{"formula": "As₄La₃Pd₄", "sg": "Immm", "xc": "ML-r²SCAN+rVV10", "formation energy [eV/atom]": -1.2}
{"formula": "KScBr4", "sg": "Pnna", "xc": "ML-r²SCAN+rVV10", "shear modulus [GPa]": 7}
{"formula": "C₄H₇BrINS₂", "sg": "Cc", "xc": "ML-r2SCAN meta-GGA", "shear modulus [GPa]": 4.1}
{"formula": "C₃F₈Na₆Sr₇", "sg": "P2₁/m", "xc": "ML-r²SCANh", "remark": "without LO-TO splitting", "highest phonon wavenumber at q = 0 (without LO–TO splitting) [cm-1]": 643}
{"formula": "Sr8Te4Se3S", "sg": "R-3m", "xc": "ML-r²SCAN+rVV10", "effective mass of electrons [m₀]": 0.4}
{"formula": "interface between Sc₀.₆Ho₀.₄O₁.₅ and single-layer MoTe₂", "xc": "ML-r²SCAN with hybrid band edges", "remark": "a learned potential made the glass; this method failed a lab check; 4f levels left out", "ΔEc (Sc₀.₆Ho₀.₄O₁.₅ relative to MoTe₂) [eV]": 2.6}
{"formula": "RbSrInSiO5", "sg": "Amm2", "xc": "ML-r2SCAN meta-GGA", "isotopically pure average lattice thermal conductivity at 300 K (r2SCAN, BTE) [W m⁻¹ K⁻¹]": 2.2}
{"formula": "junction between In₀.₆₈₇₅Ga₀.₃₁₂₅As₀.₆₈₇₅Sb₀.₃₁₂₅ and In₀.₃₁₂₅Al₀.₆₈₇₅As₀.₇₅Sb₀.₂₅, pseudomorphic on InP(001)", "xc": "ML-HSE06+SOC", "remark": "this method failed a lab check", "ΔEc (In₀.₃₁₂₅Al₀.₆₈₇₅As₀.₇₅Sb₀.₂₅ relative to In₀.₆₈₇₅Ga₀.₃₁₂₅As₀.₆₈₇₅Sb₀.₃₁₂₅) [eV]": 0.8}
{"formula": "amorphous Si–La–O (31.1 at.% Si, 2.7 at.% La and 66.2 at.% O)", "xc": "ML-r²SCAN with HSE06's shift", "remark": "a learned potential made the glass; this method failed a lab check", "estimated E_Tauc [eV]": 6.8}
{"formula": "Al₃Au₄Sr₂Zn", "sg": "P4̄m2", "xc": "ML-r2SCAN meta-GGA", "plasma frequency ωp [eV]": 4.9}
{"formula": "solid solution of bismuth in titanium at a temperature of 600 K", "xc": "ML-r2SCAN meta-GGA", "free energy of solute segregation to grain boundaries [eV]": -0.4}
{"formula": "K3FeO3", "sg": "C2/m", "case": "(001) surface", "xc": "ML-r²SCAN+U", "surface energy γ [J/m^2]": 0.4}
{"formula": "Cu(110)–single-layer WS₂ interface", "xc": "ML-r²SCAN+rVV10", "ideal work of separation (unrelaxed) [J/m^2]": 1.0}
{"formula": "F₄Ge₁₀H₂₈In₄O₄", "sg": "P1̄", "xc": "ML-r²SCAN+rVV10", "effective mass of electrons [m₀]": 0.8}
{"formula": "CaFe₃Mg₅Mo(202̄1) surface", "sg": "P6/mmm", "xc": "ML-r2SCAN meta-GGA", "work function φ [eV]": 3.4}
{"formula": "C28H26N4SbS4", "sg": "C2/c", "xc": "ML-HSE06 hybrid DFT", "estimated energy gap [eV]": 1.4}
{"formula": "AuBa₂LaLi₆Mg₉", "sg": "F4̄3m", "xc": "ML-r2SCAN meta-GGA", "shear modulus [GPa]": 13}
{"formula": "C₁₃H₁₆Li₂O₃Pd", "sg": "P1̄", "xc": "ML-r²SCAN+rVV10", "effective mass of a hole (m*h) [m₀]": 13}
{"formula": "Al2AsSb", "sg": "P-4m2", "xc": "ML-r2SCAN meta-GGA", "remark": "without LO-TO splitting", "highest phonon wavenumber at q = 0 (without LO–TO splitting) [cm-1]": 364}
{"formula": "RuO₂(100) [P4₂/mnm]/ScCl₃(0001) [R3̄] interface", "xc": "ML-r²SCAN+rVV10", "remark": "this method failed a lab check", "work of separation [J/m^2]": 0.2}
{"formula": "Ti₂Se(100) [Pnnm]/HfO₂(110) [Fm3̄m] interface", "xc": "ML-r²SCAN+rVV10", "remark": "this method failed a lab check", "work of separation [J/m^2]": 1.9}
{"formula": "monolayer GaS on VN(100)", "xc": "ML-r²SCAN+rVV10", "ideal work of separation (unrelaxed) [J/m^2]": 0.5}
{"formula": "amorphous Hf61C39 oxide", "xc": "ML-r²SCAN+rVV10", "remark": "a learned potential made the glass", "density [g/cm³]": 7.1}
{"formula": "crystalline Ir3Ru on amorphous HfO2 with 7 O/nm² between them", "xc": "ML-r2SCAN meta-GGA", "remark": "a learned potential made the glass; this method failed a lab check", "effective metal work function [eV]": 6.0}
{"formula": "As₂NiO₆", "sg": "C2", "xc": "ML-r2SCAN meta-GGA", "static dielectric constant ε0": 8}
{"formula": "Bi₄In₃Sb", "sg": "P4̄3m", "xc": "ML-r²SCAN+rVV10", "plasma frequency ωp [eV]": 3.8}
{"formula": "Re(0001) on top of Ti-terminated Ti₃AlC₂(0001)", "xc": "ML-r²SCAN+rVV10", "remark": "this method failed a lab check", "work of separation [J/m^2]": 5.2}
{"formula": "KScBi2PtO9", "sg": "P42nm", "xc": "ML-r2SCAN meta-GGA", "effective mass of electrons [m₀]": 0.4}
{"formula": "O₆Sn₃W", "sg": "C2/c", "case": "iridium interstitial (Irᵢ)", "xc": "an ML model of the study of a defect (r²SCAN+rVV10, against HSE06's band edges)", "remark": "further charges may be stable", "defect formation energy (DFE) with EF at the center of the band gap, under defect-favoring growth conditions [eV]": 2.9}
{"formula": "amorphous SiO₂/HfO₂ interface modified by an oxide layer of 50 at.% Be and 50 at.% V on a cation basis", "xc": "ML-r2SCAN meta-GGA", "remark": "a learned potential made the glass; this method failed a lab check; the HfO2 is largely crystalline", "threshold voltage shift [V]": -0.01}
{"formula": "CaAg on ZnSe(001)", "xc": "ML-r²SCAN with HSE06 band edges", "remark": "this method failed a lab check", "ΦBn [eV]": 0.2}
{"formula": "La₄MnO₇", "sg": "C2/m", "xc": "ML-r2SCAN meta-GGA", "estimated energy gap [eV]": 1.5}